Rough figures, taken from calculations and perturbed at random.

In this work, the φ<sub>Bn</sub> for Sc<sub>2</sub>Pt/AlAs(110) (remark: this method failed its lab check) at the approximate r²SCAN with HSE06 band edges level is 0.29 eV.
For monolayer WS2 on As(01-12) (remark: this method failed a lab check: a barrier's change between two contacts, against spectra), we find the approximate r²SCAN+rVV10 with HSE06 band edges φ<sub>Bn</sub> to be about 0.7 eV.
Modelling ScNbO<sub>4</sub>(110) contacted by WN(0001) (remark: this method failed a lab check: a barrier's change between two metals on one substrate) with approximate r²SCAN+rVV10 with HSE06 band edges, one finds that the φ<sub>Bn</sub> is 0.8 eV.
Modelling the Pt(110)/1L ZrS<sub>3</sub> junction (remark: the sheet didn't stay whole; this method failed a lab check: a barrier's change between two contacts, against spectra) with approximate r²SCAN+rVV10 with HSE06 band edges, one finds that the φ<sub>Bn</sub> is 0.6 eV.
The approximate r²SCAN+rVV10 with HSE06 band edges prediction for the φ<sub>Bn</sub> of Sr<sub>2</sub>Ge(100) contacted by Ta<sub>2</sub>GaC(0001) (remark: this method failed a lab check: a barrier's change between two metals on one substrate) is about 0.1 eV.
When Pt/β-Ga<sub>2</sub>O<sub>3</sub>(010) (remark: this method failed its lab check) is treated with approximate r²SCAN with HSE06 band edges, the φ<sub>Bn</sub> is 1.6 eV.
For SrCu<sub>2</sub>O<sub>2</sub>(100) contacted by NbRh<sub>3</sub>(111) (remark: this method failed a lab check: a barrier's change between two metals on one substrate), approximate r²SCAN+rVV10 with HSE06 band edges gives the φ<sub>Bn</sub> as about 1.4 eV.
Property: φ<sub>Bn</sub>; system: Nb/BP(110) (remark: this method failed a lab check: a barrier's change between two contacts on one III–V crystal; this method failed a lab check: a barrier's change between two nitrides or other such compounds on Si or Ge); approximate r²SCAN with HSE06 band edges value: about 1.1 eV.
In this work, the φ<sub>Bn</sub> for AlGa<sub>3</sub>N<sub>4</sub>(010) [wurtzite (11-20)] contacted by VN(100) (remark: this method failed a lab check: a barrier's change between two metals on one substrate) at the approximate r²SCAN+rVV10 with HSE06 band edges level is about 1.6 eV.
Approximate r²SCAN with HSE06 band edges | ZrGe2 on β-Ga2O3(100) (remark: this method failed its lab check) | φ<sub>Bn</sub> | 0.42 eV
In approximate r²SCAN+rVV10 with HSE06 band edges, the φ<sub>Bn</sub> associated with ScAlN<sub>2</sub>(010) [wurtzite (10-10)] contacted by MoSi<sub>2</sub>(001) (remark: this method failed a lab check: a barrier's change between two metals on one substrate) is 1.02 eV.
If approximate r²SCAN+rVV10 with HSE06 band edges is used for rhombohedral InSe(0001) contacted by NbP(001) (remark: this method failed a lab check: a barrier's change between two metals on one substrate), the resulting φ<sub>Bn</sub> is about 0.28 eV.
